{"formula": "SO2", "sg": "P41212", "case": "(100) surface, from the bulk band edges", "xc": "ML-DFT-r2SCAN", "EA [eV]": 3.89}
{"formula": "Hf3NiPd2Al3", "sg": "P-62m, No. 189", "xc": "ML-DFT-r2SCAN", "reflectivity at 550 nm [%]": 56.0}
{"formula": "Se7H5P3O", "sg": "P21/c, No. 14", "xc": "ML-r²SCAN+rVV10", "electron effective mass along c [m₀]": 1.46}
{"formula": "Ni4AuZn", "sg": "P4/mmm, No. 123", "xc": "ML-DFT-r2SCAN", "bulk modulus divided by modulus of rigidity": 2.98}